Properties predicted by machine learning for real and hypothetical materials:

compound & functional & remark & ideal work of separation with unrelaxed surfaces [J/m²] \\
\hline
CaV on an a-HfO$_2$ substrate & ML-r2SCAN & a learned potential made the glass & 2.95 \\
crystalline MoVN2 on amorphous Al2O3 with 2 O/nm² between them & ML-r2SCAN & a learned potential made the glass & 2.39 \\